ML-r2SCAN with HSE06 band edges gives interstitial O (Oᵢ) in Tm(SO₄)(OH) (space group P2₁/c) (at the allowed chemical potentials that minimize its formation energy) (remark: further charges may be stable) a midgap formation energy of 2.65 eV.

ML-r2SCAN+rVV10 with HSE06 band edges predicts that trigonal HfTe₂(0001) on an orthorhombic GeS(001) substrate, fit 4 (remark: this method failed a lab check) has an Ec − EF at the interface of 1.39 eV.

ML-DFT-r2SCAN predicts that Nb2Cr2O5(CrO3)2 (space group P21/c) has a high-frequency relative permittivity of 6.57.

ML-DFT-r2SCAN gives C₅H₉N₂O₈Sm (space group C222₁) a rigidity modulus of 15.5 GPa.

ML-r2SCAN+D3 gives glassy AsTeSe (atomic ratio As:Te:Se = 14:72:14) (remark: a learned potential made the glass) an energy of formation of 0.10 eV/atom.

ML-DFT-HSE06 gives a vacant O site (Va_O) in RaWO₄ (space group I4₁/a) (remark: further charges may be stable) a donor level (+1/0) above Ev of 3.27 eV.

ML-HSE06 with spin-orbit coupling where it matters predicts that Hf₂SnO₆ (space group P3̄1m) has a me* of 0.45 m_0.

ML-r2SCAN0 gives Tl2Ga3AgH12 (space group Cc) a predicted Eg of 5.17 eV.